Neural-network predictions for materials that may not exist (not calculations)

* Ge₁₁Sb₁₇Se₇₂ glass (at.%): ML-r2SCAN+rVV10 (remark: a learned potential made the glass) elastic modulus 16.1 GPa